1. monoclinic Ag3GdCl6(100) surface (space group C2): ML-r2SCAN+rVV10 surface energy σ 0.27 J/m^2
2. antiperovskite SnLa3C(310) surface: ML-r2SCAN+rVV10 surface energy σ 1.06 J/m^2
3. orthorhombic TeF7B(411) surface (space group I222): ML-r2SCAN+rVV10 surface energy σ 0.19 J/m^2
4. orthorhombic InCaO3Te(101) surface (space group Pnma): ML-r2SCAN surface energy σ 0.46 J/m^2